formula	case	theory	remark	result
bcc molybdenum	S as a dilute alloying solute	ML-r2SCAN	-	heat of solution ΔH_sol from the pure element 1.2 eV
NiSc on a SiO2 substrate	-	ML-r2SCAN	a learned potential made the glass; this method failed a lab check	gate electrode EWF 3.4 eV